Estimates for ideal, clean interfaces

## rhombohedral AlF3(10-14) deposited on hexagonal BaAgSb(10-10)
estimated r2SCAN+rVV10 results
separation work: 0.58 J/m^2

## Ce(111) on Mg-ended MgB2(0001) (aluminium diboride structure)
estimated r2SCAN+rVV10 results
remark: this method has passed no lab check, and failed one on pairs that react
ideal work of separation (W_sep): 2.01 J/m^2

## cubic Cu(111) deposited on orthorhombic Ir2Si(010)
estimated r2SCAN+rVV10 results
separation work: 3.74 J/m^2

## P63/m Si3N4(10-10) on R-3c AlF3(11-20)
estimated r2SCAN+rVV10 results
separation work: 0.75 J/m^2

## Sr(001)/ThO2(110) (fluorite type)
estimated r2SCAN+rVV10 results
remark: this method failed a lab check: a work of adhesion's change between two substrates
ideal work of separation (W_sep): 0.92 J/m^2

## rhombohedral Cs2O(0001) deposited on trigonal CaMg2Bi2(0001)
estimated r2SCAN+rVV10 results
separation work: 0.24 J/m^2

## hexagonal WN(10-10) deposited on tetragonal ZrAl3(101)
estimated r2SCAN+rVV10 results
separation work: 2.79 J/m^2

## I-42d SiO2(101) on Cmcm Ca3VN3(010)
estimated r2SCAN+rVV10 results
separation work: 2.16 J/m^2

## cubic NiSi2(110) deposited on tetragonal ZnF2(100)
estimated r2SCAN+rVV10 results
remark: this method failed a lab check: work of separation
separation work: 0.37 J/m^2

## tetragonal Fe2B(001) deposited on tetragonal In(110)
estimated r2SCAN+rVV10 results
separation work: 2.51 J/m^2

## cubic Au(100) deposited on orthorhombic Rh2O3(001)
estimated r2SCAN+rVV10 results
remark: this method failed a lab check: work of separation
separation work: 1.85 J/m^2

## P63/mmc V2AlC(0001) on P213 PtAl(110)
estimated r2SCAN+rVV10 results
separation work: 4.12 J/m^2

## cubic Ti3InN(110) deposited on cubic Ta(100)
estimated r2SCAN+rVV10 results
separation work: 4.47 J/m^2

## Sr(111) on B2O3(01−11) (trigonal boria structure)
estimated r2SCAN+rVV10 results
remark: this method failed a lab check: a work of adhesion's change between two substrates
ideal work of separation (W_sep): 0.54 J/m^2

## Re(0001)/IrSi(011) (MnP type)
estimated r2SCAN+rVV10 results
remark: this method has passed no lab check, and failed one on pairs that react
ideal work of separation (W_sep): 3.95 J/m^2

## tetragonal Pd4S(001) deposited on monoclinic TaON(100)
estimated r2SCAN+rVV10 results
remark: this method failed a lab check: work of separation
separation work: 1.55 J/m^2

## tetragonal SnO2(100) deposited on rhombohedral CaCN2(11-20)
estimated r2SCAN+rVV10 results
separation work: 0.84 J/m^2

## hexagonal MoTe2(0001) deposited on orthorhombic LiC(101)
estimated r2SCAN+rVV10 results
separation work: 0.3 J/m^2

## P63/mmc V2AlC(0001) on Pm-3m LaB6(111)
estimated r2SCAN+rVV10 results
separation work: 3.97 J/m^2

## tetragonal CoF2(101) deposited on tetragonal CaGeN2(101)
estimated r2SCAN+rVV10 results
separation work: 1.73 J/m^2

## cubic Fe4N(110) deposited on cubic RuSi(110)
estimated r2SCAN+rVV10 results
remark: this method failed a lab check: work of separation
separation work: 4.18 J/m^2

## Pbam Ru5Si3(110) on P4/nmm LaOF(100)
estimated r2SCAN+rVV10 results
remark: this method failed a lab check: work of separation
separation work: 1.51 J/m^2

## rhombohedral Sb(0001) deposited on cubic ZrW2(110)
estimated r2SCAN+rVV10 results
separation work: 2.69 J/m^2

## cubic GaAs(100) deposited on hexagonal PbI2(0001)
estimated r2SCAN+rVV10 results
separation work: 0.24 J/m^2